ML-r2SCAN predicts that triclinic TaV2Si4Ag10Hg2S20 (P1) has a hole mass of 5.8 m_e.